Surrogate-model predictions

Fd-3m LuIr2(100) on I-42d CaGeN2(001) by ML-estimated r²SCAN+rVV10 (remark: this method failed a lab check: work of separation) → work of separation per unit area 3.18 J/m^2
R-3c Ga2O3(10-11) on R-3c AlF3(01-12) by ML-estimated r²SCAN+rVV10 → work of separation per unit area 1.04 J/m^2
cubic NiMnSb(110)/cubic Bi$_4$Si$_3$O$_{12}$(110) junction by ML-estimated r²SCAN+rVV10 (remark: this method failed a lab check: work of separation) → work of separation per unit area 1.09 J/m^2
trigonal Sb$_2$Te(0001)/monoclinic In$_2$Ge$_2$O$_7$(010) junction by ML-estimated r²SCAN+rVV10 (remark: this method failed a lab check: work of separation) → work of separation per unit area 0.59 J/m^2
hexagonal Zr(10$\bar{1}$0)/hcp Os(0001) junction by ML-estimated r²SCAN+rVV10 → work of separation per unit area 5.05 J/m^2
cubic MgPd(110)/C15 YRh$_2$(110) junction by ML-estimated r²SCAN+rVV10 → work of separation per unit area 2.76 J/m^2
cubic C(111)/cubic AlSb(110) junction by ML-estimated r²SCAN+rVV10 → work of separation per unit area 3.01 J/m^2
monoclinic CuAl(001)/tetragonal Co$_2$B(101) junction by ML-estimated r²SCAN+rVV10 → work of separation per unit area 3.91 J/m^2
Im-3m K(100) on P63/mmc Ti(10-11) by ML-estimated r²SCAN+rVV10 → work of separation per unit area 0.85 J/m^2
cubic RuAl(100)/tetragonal Mo$_3$B$_2$(110) junction by ML-estimated r²SCAN+rVV10 → work of separation per unit area 6.97 J/m^2
monoclinic Hf$_2$Te(001)/rhombohedral Tl$_2$O(0001) junction by ML-estimated r²SCAN+rVV10 (remark: this method failed a lab check: work of separation) → work of separation per unit area 0.61 J/m^2
tetragonal Ti$_3$Ge(101)/palmierite-type Ba$_3$V$_2$O$_8$(0001) junction by ML-estimated r²SCAN+rVV10 (remark: this method failed a lab check: work of separation) → work of separation per unit area 1.25 J/m^2
FeB-type ZrGe(010)/fcc Co(100) junction by ML-estimated r²SCAN+rVV10 → work of separation per unit area 3.67 J/m^2
Pm-3m LuPd(110) on Pbcn W2C(010) by ML-estimated r²SCAN+rVV10 → work of separation per unit area 3.62 J/m^2
cubic VH$_2$(111)/cubic Fe$_4$N(111) junction by ML-estimated r²SCAN+rVV10 → work of separation per unit area 3.87 J/m^2
trigonal ZrTe$_2$(0001)/trigonal CaCd$_2$Sb$_2$(0001) junction by ML-estimated r²SCAN+rVV10 (remark: this method failed a lab check: work of separation) → work of separation per unit area 0.43 J/m^2
cubic TiC(100)/B20 PdGa(100) junction by ML-estimated r²SCAN+rVV10 → work of separation per unit area 1.96 J/m^2
hexagonal Re(0001)/cubic AgSbF$_6$(110) junction by ML-estimated r²SCAN+rVV10 (remark: this method failed a lab check: work of separation) → work of separation per unit area 1.23 J/m^2
P63/mmc Er(10-10) on I-42d CaGeN2(110) by ML-estimated r²SCAN+rVV10 (remark: this method failed a lab check: work of separation) → work of separation per unit area 2.78 J/m^2
cubic ScPt(111)/fcc Pt(111) junction by ML-estimated r²SCAN+rVV10 → work of separation per unit area 4.02 J/m^2
I4/mmm MoSi2(101) on P-3m1 PtSe2(0001) by ML-estimated r²SCAN+rVV10 → work of separation per unit area 0.85 J/m^2
orthorhombic Sr$_2$In$_2$O$_5$(100)/rock-salt NiO(100) junction by ML-estimated r²SCAN+rVV10 → work of separation per unit area 1.25 J/m^2
cubic TmAu(110)/NaCl-type NaH(100) junction by ML-estimated r²SCAN+rVV10 (remark: this method failed a lab check: work of separation) → work of separation per unit area 0.82 J/m^2
cubic Fe(100)/β-PbF$_2$(110) junction by ML-estimated r²SCAN+rVV10 (remark: this method failed a lab check: work of separation) → work of separation per unit area 1.14 J/m^2
delafossite PtCoO$_2$(11$\bar{2}$0)/cubic ThN(111) junction by ML-estimated r²SCAN+rVV10 → work of separation per unit area 4.46 J/m^2
Fm-3m PbS(110) on P63/mmc CaIn2P2(10-10) by ML-estimated r²SCAN+rVV10 → work of separation per unit area 0.51 J/m^2
orthorhombic BaCl$_2$(100)/tetragonal TeO$_2$(101) junction by ML-estimated r²SCAN+rVV10 → work of separation per unit area 0.48 J/m^2
Pm-3m YMg(100) on Fm-3m BaSe(100) by ML-estimated r²SCAN+rVV10 (remark: this method failed a lab check: work of separation) → work of separation per unit area 0.78 J/m^2
fcc Cu(111)/monoclinic TaAs$_2$(10$\bar{1}$) junction by ML-estimated r²SCAN+rVV10 → work of separation per unit area 1.98 J/m^2
hexagonal TaSi$_2$(0001)/trigonal SrMg$_2$Sb$_2$(0001) junction by ML-estimated r²SCAN+rVV10 (remark: this method failed a lab check: work of separation) → work of separation per unit area 1.77 J/m^2
Fm-3m PbTe(110) on Fm-3m CaTe(100) by ML-estimated r²SCAN+rVV10 → work of separation per unit area 0.48 J/m^2
Au(111) on ZnTiO3(0001) (ilmenite structure) by ML-estimated r²SCAN+rVV10 (remark: this method failed a lab check: a work of adhesion's change between two substrates) → interface separation energy 0.91 J/m^2